Machine-learning estimates, not calculations

formula & symmetry & system & theory & remark & result \\
\hline
hafnon (HfSiO4) & - & P on the O sublattice immediately neighbouring Ga substituting for Si & estimated HSE06 & shallow levels aren't counted & distance of the +6/+4 level below the conduction band 6.68 eV \\
tetragonal SrTiO3 & - & K substituting for Ti next to Na replacing a Sr atom & ML-estimated HSE06 & shallow levels aren't counted & transition level above valence band (0/-2) 0.98 eV \\
cuprite Cu2O & - & nearest-neighbor pair of substitutional Hf on the Cu sublattice and Cd at a Cu site & surrogate HSE06 & shallow levels aren't counted & +1/0 level relative to the VBM 1.33 eV \\
2H-WSe2 & P63/mmc & one N atom in an interstitial position directly beside Be at a site normally held by W & surrogate HSE06 & - & pair binding energy for a Fermi level at mid-gap 2.36 eV \\
beta-Ga2O3 & C2/m & fluorine interstitial beside zinc in place of one gallium atom & ML-estimated HSE06 & - & binding energy for Zn_Ga(-1) + F_i(0) → Zn_Ga–F_i(-1) 0.31 eV \\
Hf0.5Zr0.5O2 in hafnia's polar orthorhombic form, with Hf and Zr in alternate (001) planes & - & Ga on Hf's site next to Zn on Hf's site & ML-HSE06 & shallow levels aren't counted & ε(-3/-5) measured down from the conduction band edge 0.06 eV \\
rutile SnO2 & - & Nb_Sn-Sn_O complex & surrogate HSE06 & shallow levels aren't counted & distance of the +3/+2 level below the conduction band 1.17 eV \\
germanium & - & Cd on Ge's site next to Sb on Ge's site & ML-predicted HSE06 & - & binding energy of the -1 complex 0.76 eV \\